Estimated by a model fitted to DFT

{"formula": "monoclinic niobium triselenide (001)/bcc niobium(110) stack", "xc": "ML-estimated r2SCAN+rVV10", "ideal work of separation (W_sep) [J/m2]": 2.95}
{"formula": "hexagonal NbAu2(10-10)/cubic ScPd3(100) stack", "xc": "ML-estimated r2SCAN+rVV10", "ideal work of separation (W_sep) [J/m2]": 4.62}
{"formula": "lithium(110)–Mg-terminated potassium magnesium fluoride (001) (cubic perovskite structure) interface", "xc": "ML-estimated r2SCAN+rVV10", "remark": "this method failed a lab check: a work of adhesion's change between two substrates", "separation work [J/m2]": 0.59}
{"formula": "monoclinic cobalt monogermanide (100)/orthorhombic titanium monosilicide (110) stack", "xc": "ML-estimated r2SCAN+rVV10", "ideal work of separation (W_sep) [J/m2]": 3.35}